Output of a DFT surrogate (not calculations).

With ML-r²SCAN+rVV10, we obtain for zirconium tungstate(11-22) (P-31c) (from the bulk band edges) an ionization energy of 9.25 eV. With ML-r²SCAN+U, we obtain for the (22-3) surface of Li5Fe7Ge3O16 (C2) (from the bulk band edges) an ionization energy of 4.39 eV. With ML-r2SCAN, we obtain for BaNaP2O6(-1 1 2) (P-1) (from the bulk band edges) an ionization energy of 6.62 eV. Calculations on AlYN2(01-12) (R-3m) (from the bulk band edges) with ML-HSE06 yield an ionization energy of 3.72 eV. Calculations on ordered ZnTe0.125Se0.25S0.625(1 0 0) (P4_12_12) (from the bulk band edges) with ML-r²SCAN+rVV10 yield an ionization energy of 5.91 eV. Calculations on Cu2GdO4(2 2 -1) (C2/c) (from the bulk band edges) with ML-r2SCAN yield an ionization energy of 5.26 eV. Calculations on LaNaBaBr3Cl3(1 0 1) (C2/c) (from the bulk band edges) with ML-HSE06 yield an ionization energy of 7.99 eV. With ML-HSE06, we obtain for ScAg3GeO5(1 1 -3) (P2_1/c) (from the bulk band edges) an ionization energy of 6.28 eV. With ML-r2SCAN, we obtain for La6CdBa2O12(0001) (R-3) (from the bulk band edges) an ionization energy of 4.10 eV. Calculations on Au3Ac3Sb4(1 0 0) (I-43d) (from the bulk band edges) with ML-r2SCAN yield an ionization energy of 4.20 eV. Calculations on Mo2O11P2(1 0 1) (Pnma) (from the bulk band edges) with ML-r2SCAN yield an ionization energy of 9.09 eV. Calculations on the (111) surface of Ba2LaTaO6 (C2/m) (from the bulk band edges) with ML-r2SCAN yield an ionization energy of 5.60 eV. Calculations on calcium thiogallate(1 0 0) (P2_1/c) (from the bulk band edges) with ML-HSE06 yield an ionization energy of 6.77 eV. With ML-r2SCAN, we obtain for the (10-13) surface of Zn5Ni2Mo8O16 (P-6m2) (from the bulk band edges) an ionization energy of 4.32 eV. With ML-r2SCAN, we obtain for the (001) surface of Ra2Sc2Se5 (C2/m) (from the bulk band edges) an ionization energy of 4.15 eV. With ML-r2SCAN, we obtain for the (100) surface of PbBa2Se4 (C2/m) (from the bulk band edges) an ionization energy of 4.80 eV.